| Formula | Symmetry | Theory | Result |
|---|---|---|---|
| SmVO4 | P3_212 | ML-r2SCAN, quasi-harmonic to first order | mean linear thermal expansion coefficient at 300 K from r2SCAN 6.3 ppm/K |
| KRbCNO4 | P-1 | ML-r2SCAN | direction-averaged coefficient of linear thermal expansion (CLTE) at 300 K 29.9 ppm/K |
| Ti3AlC4 | Pm-3m | ML-r2SCAN | direction-averaged coefficient of linear thermal expansion (CLTE) at 300 K 7.3 ppm/K |
| AgAlTeS | Cc | ML-r2SCAN | direction-averaged coefficient of linear thermal expansion (CLTE) at 300 K 7.0 ppm/K |